Within ML-r2SCAN+rVV10, K2PbNpSe4 (P2/m, no. 10) is found to have an electron effective mass m* of 8.8 m_e.
Cs4VS5 (C2/m) was studied in ML-r²SCAN, where its electron effective mass m* equals 7.1 m_e.
Within ML-r²SCAN, Ca7CuPt2O12 (C2, no. 5) is found to have an electron effective mass m* of 19.0 m_e.
C12H12AuI3N2 (P-1) was studied in ML-r2SCAN+rVV10, where its electron effective mass m* equals 2.70 m_e.